Estimated by a model fitted to DFT

Calculations on PbI2(0001) [P63mc] [4H polytype] with a KSmS2(10-11) [R-3m] overlayer with ML-estimated r²SCAN+rVV10 yield a work of separation of 0.18 J/m².
Calculations on ZnO(11-20) [P63mc] with a SrZrO3(110) [Pm-3m] overlayer with ML-estimated r²SCAN+rVV10 yield a work of separation of 1.65 J/m².
With ML-estimated r²SCAN+rVV10, we obtain for Pt(111) [Fm-3m] with a MnPd(110) [P4/mmm] overlayer a work of separation of 4.11 J/m².
Calculations on Pnma MgB4(100) on R-3c AlF3(10-11) with ML-estimated r²SCAN+rVV10 yield a work of separation of 0.76 J/m².
Calculations on Rb2TeCl6(100) [Fm-3m] with a ZrC(100) [Fm-3m] overlayer with ML-estimated r²SCAN+rVV10 (remark: this method failed a lab check: work of separation) yield a work of separation of 0.29 J/m².
Calculations on CaO(100) [Fm-3m] with a HfO2(110) [Pca21] overlayer with ML-estimated r²SCAN+rVV10 yield a work of separation of 1.16 J/m².
With ML-estimated r²SCAN+rVV10, we obtain for a Ce(001) coating on YAlO3(100) (orthorhombic perovskite structure) (remark: this method failed a lab check: a work of adhesion's change between two substrates) a work of separation of 1.62 J/m².
With ML-estimated r²SCAN+rVV10, we obtain for Im-3m Cs(111) on Fd-3m LaNi2(111) a work of separation of 0.59 J/m².
With ML-estimated r²SCAN+rVV10, we obtain for LaCd(111) [Pm-3m] with a PtCoO2(0001) [R-3m] overlayer a work of separation of 4.6 J/m².
Calculations on BiOF(001) [P4/nmm] with a NbIr(110) [P4/mmm] overlayer with ML-estimated r²SCAN+rVV10 (remark: this method failed a lab check: work of separation) yield a work of separation of 1.2 J/m².
With ML-estimated r²SCAN+rVV10, we obtain for TiAlN2(001) [P4/mmm] [rock salt (100)] with a NbO(110) [Pm-3m] overlayer a work of separation of 2.22 J/m².
With ML-estimated r²SCAN+rVV10, we obtain for YScO3(001) [Pnma] with a Pt(110) [Fm-3m] overlayer (remark: this method failed a lab check: work of separation) a work of separation of 2.1 J/m².